ML estimates for materials that may not exist (not first-principles results)

At the ML-r2SCAN meta-GGA level, Nb8Ir in I4/mmm shows an estimated E_gap of 0.00 eV.
At the ML-r2SCAN meta-GGA level, Lu₅Fe₃C₅S₂ in I4/mmm shows an ω_p of 1.98 eV.
At the ML-r2SCAN meta-GGA level, amorphous silicon aluminum oxynitride (Si₀.₆₂Al₀.₃₈O₁.₅₀₃N₀.₂₀₅) (remark: a learned potential made the glass) shows a ΔE_form of -2.71 eV per atom.
According to ML-r²SCAN with HSE06's shift, a-Ta₀.₅₆Si₀.₂₂W₀.₁₆Ge₀.₀₆O₂.₄₄ (remark: a learned potential made the glass; this method failed a lab check) has an estimated optical band gap (Tauc) of 4.44 eV.
At the ML-r2SCAN meta-GGA level, ZnTe (001) with a FeGe overlayer shows a γ_int of 1.58 J m⁻².
According to ML-r²SCAN with HSE06's shift, amorphous Hf25As13Se62 (remark: a learned potential made the glass; this method failed a lab check) has an estimated optical band gap (Tauc) of 1.92 eV.
At the ML-r²SCAN with hybrid band edges level, a-TiO₁.₇₁N₀.₁₉ on a 4H-SiC substrate (remark: a learned potential made the glass; this method failed a lab check) shows an electron injection barrier of -0.64 eV.
At the ML-r2SCAN meta-GGA level, α-Ga₂O₃ (0001) with an AuGa overlayer shows a γ_int of 1.02 J m⁻².
According to an ML model of the study of adsorption in HSE06 (starting from r²SCAN's structures), the C₂₀H₁₅Br₂NO(1-12) surface in P-1 has a CO adsorption energy (HSE06) of -0.14 eV.
According to ML-r2SCAN meta-GGA, InGaAs₂ (110) with a Pd₅In₃ overlayer has a γ_int of 0.68 J m⁻².
At the ML-DD-r²SCANH with spin-orbit coupling level, Zn2AsN3 in C2/m shows an estimated E_gap of 2.59 eV.
At the ML-r²SCAN+rVV10 level, amorphous Mo54Nb21La19Y6 oxide (remark: a learned potential made the glass) shows a per-atom formation energy of -2.78 eV per atom.
At the ML-r²SCAN+rVV10 level, the InMoTe₃(100) surface in Pm (from the bulk band edges) shows an ionization energy of 4.90 eV.
At the ML-r²SCAN with hybrid band edges level, a-Si₀.₉Ge₀.₁O₂ on a single-layer MoSe₂ substrate (remark: a learned potential made the glass; this method failed a lab check) shows an electron injection barrier of 2.31 eV.
At the ML-r2SCAN meta-GGA level, Ba₅Na₆AgOs₁₀Pb₄ in P6₃/mmc shows an ω_p of 2.28 eV.
According to ML-HSE06 hybrid DFT, the MgNb₂O₄(10-10) surface in P-3m1 (from the bulk band edges) has an ionization energy of 4.06 eV.
According to ML-r²SCAN+rVV10, Sr₃Ca₈Po₉Te₂Pd₂ in P-4m2 has a low-frequency dielectric constant of 15.7.
According to ML-r2SCAN meta-GGA, Be3Co8Si6Ni4O6 in R-3m has an ω_p of 2.45 eV.
At the ML-r²SCAN+rVV10 with HSE06 band edges level, V(110) on SrF2(110) (fluorite structure) shows a Schottky barrier to the conduction band of 2.38 eV.
At the ML-HSE06 on a learned potential's paths level, O diffusion via vacancies in Hf₁₅SiO₃₂ in Im-3m (ion charge: 1, path: the easiest) shows an activation energy for migration of 0.71 eV.
According to ML-r²SCAN with HSE06 band edges, N_O in Mg₂Ge₃O₈ in C2/m (remark: further charges may be stable) has a charge-state transition level (0/-) referenced to the VBM of 2.48 eV.
According to ML-r2SCAN meta-GGA, Ba₂Mg₄Ta₂NbN₉ in C2/c has an estimated E_gap of 2.84 eV.
According to ML-r²SCAN+rVV10, the antiperovskite Ti₃AlN (100)/tetragonal HfO₂ (100) interface, fit 2 (remark: this method failed a lab check) has a work of separation of 2.04 J m⁻².
At the ML-r2SCAN meta-GGA level, RbLu6PdS2O16 in C2/m shows a m_h* of 12.8 m0.